Estimates for ideal, clean interfaces

estimated r2SCAN+rVV10 predicts that a Pm-3m FeCo (110)/Pm-3m SrTiO3 (100) junction (remark: this method failed a lab check: work of separation) has an ideal work of separation of 1.78 J m⁻².
estimated r2SCAN+rVV10 predicts that Y(0001) on LiYF4(101) (scheelite structure) (remark: this method failed a lab check: a work of adhesion's change between two substrates) has an ideal work of separation of 0.85 J m⁻².
estimated r2SCAN+rVV10 predicts that I4/mmm Bi2O2Te(103) on C2/m BaBiO3(10-1) has an ideal work of separation of 1.13 J m⁻².
estimated r2SCAN+rVV10 predicts that a F-43m SiC (111)A/Pn-3m Cu2O (111) junction has an ideal work of separation of 2.77 J m⁻².
estimated r2SCAN+rVV10 predicts that a P-3m1 Sb2Te (0001)/Pm-3m Fe4N (100) junction has an ideal work of separation of 2.04 J m⁻².
estimated r2SCAN+rVV10 gives P63/mmc Ti3SiC2(0001) on P63/mcm Zr5Si3(0001) an ideal work of separation of 4.04 J m⁻².
estimated r2SCAN+rVV10 gives I4/mmm HfH2(112) on P-3m1 Ta2C(0001) an ideal work of separation of 2.91 J m⁻².
estimated r2SCAN+rVV10 gives a P3_121 GeO2 (01-11)/P6_3/mmc MgMoN2 (0001) junction an ideal work of separation of 3.01 J m⁻².
estimated r2SCAN+rVV10 gives Pn-3m Ag2O(110) on P4/nmm LaSF(001) an ideal work of separation of 1.16 J m⁻².
estimated r2SCAN+rVV10 predicts that the Nb2C (0001) (anti-CdI2 structure)/Ca (111) interface (remark: this method has passed no lab check, and failed one on pairs that react) has an ideal work of separation of 2.25 J m⁻².
estimated r2SCAN+rVV10 gives a Pnnm FeSe2 (010)/P4_2/nmc ZrO2 (101) junction an ideal work of separation of 0.35 J m⁻².
estimated r2SCAN+rVV10 predicts that the Si3N4 (10−10) (β-silicon nitride structure)/CuAu (101) interface (remark: this method failed its lab check) has an ideal work of separation of 1.49 J m⁻².
estimated r2SCAN+rVV10 predicts that a Cmcm HfGe2 (010)/Pm-3m LaPd3 (100) junction has an ideal work of separation of 3.2 J m⁻².
estimated r2SCAN+rVV10 predicts that the MoO2 (100) (tugarinovite structure)/Al3Sc (111) interface (remark: this method has passed no lab check, and failed one on pairs that react) has an ideal work of separation of 2.12 J m⁻².
estimated r2SCAN+rVV10 predicts that P21/c MoO2(010) on Pmc21 InGaN2(010) [wurtzite (10-10)] (remark: this method failed a lab check: work of separation) has an ideal work of separation of 1.51 J m⁻².
estimated r2SCAN+rVV10 gives a F-43m AlSb (110)/Pnma GaO2H (100) junction an ideal work of separation of 0.83 J m⁻².
estimated r2SCAN+rVV10 predicts that a Pm-3m HoHg (110)/P4_2/mnm TiO2 (110) junction (remark: this method failed a lab check: work of separation) has an ideal work of separation of 2.26 J m⁻².
estimated r2SCAN+rVV10 gives a Pnma Pt2Ge3 (100)/I4/mmm TiAl3 (112) junction an ideal work of separation of 2.91 J m⁻².
estimated r2SCAN+rVV10 predicts that Pbcn FeAl3Si2(001) on Pm-3m SrMg(110) has an ideal work of separation of 2.08 J m⁻².
estimated r2SCAN+rVV10 gives a Fm-3m TiC (100)/I4/m Nb4N5 (001) junction an ideal work of separation of 4.15 J m⁻².
estimated r2SCAN+rVV10 gives a P6/mmm YCu5 (0001)/P6_3/mmc Er (0001) junction an ideal work of separation of 3.19 J m⁻².
estimated r2SCAN+rVV10 predicts that a P6_3/mmc WS2 (0001)/Amm2 BaTiO3 (100) junction has an ideal work of separation of 0.54 J m⁻².
estimated r2SCAN+rVV10 gives Cmc21 Si2N2O(100) on C2/m Ga4GeO8(001) an ideal work of separation of 2.14 J m⁻².
estimated r2SCAN+rVV10 predicts that a Fm-3m Rh2P (110)/Pnnm FeAs2 (001) junction (remark: this method failed a lab check: work of separation) has an ideal work of separation of 2.56 J m⁻².